According to ML-r²SCAN, GaNbO4 (I41/a) has a highest longitudinal phonon frequency at gamma of 849 cm-1. According to ML-r2SCAN+U, In2VCl2F2 (C2/m) has a highest longitudinal phonon frequency at gamma of 415 cm-1. According to ML-r²SCAN, LaTaO4 (Cmc21) has a highest longitudinal phonon frequency at gamma of 861 cm-1. At the ML-r2SCAN+rVV10 level, Li7P3S11 (P-1) shows a highest longitudinal phonon frequency at gamma of 638 cm-1. According to ML-r2SCAN+rVV10, ordered MgTe0.75Se0.25 (Pmm2) has a highest longitudinal phonon frequency at gamma of 317 cm-1. At the ML-r²SCAN level, PrKO2 (R-3m) shows a highest longitudinal phonon frequency at gamma of 491 cm-1. At the ML-r2SCAN+U level, CoCa2O2Cl2 (I4/mmm) shows a highest longitudinal phonon frequency at gamma of 609 cm-1. According to ML-r2SCAN+rVV10, C2H9NO6P2 (P-1) has a highest longitudinal phonon frequency at gamma of 3418 cm-1. At the ML-r²SCAN level, CrNiO4 (C2/m) shows a highest longitudinal phonon frequency at gamma of 1037 cm-1. At the ML-r²SCAN level, La3Si6As11 (R-3) shows a highest longitudinal phonon frequency at gamma of 436 cm-1. According to ML-r²SCAN, LiCd2I5 (C2/c) has a highest longitudinal phonon frequency at gamma of 266 cm-1. At the ML-r2SCAN+rVV10 level, LaPS4 (P-1) shows a highest longitudinal phonon frequency at gamma of 622 cm-1. According to ML-r²SCAN, Dy3ScGa4N8 (P-1) has a highest longitudinal phonon frequency at gamma of 748 cm-1. At the ML-r²SCAN level, Cu2Na2GeS4 (P2/c) shows a highest longitudinal phonon frequency at gamma of 409 cm-1. At the ML-r2SCAN+rVV10 level, MgBaTe2 (Pnma) shows a highest longitudinal phonon frequency at gamma of 289 cm-1. According to ML-r²SCAN, TlPt2O7H7 (C2/c) has a highest longitudinal phonon frequency at gamma of 3411 cm-1.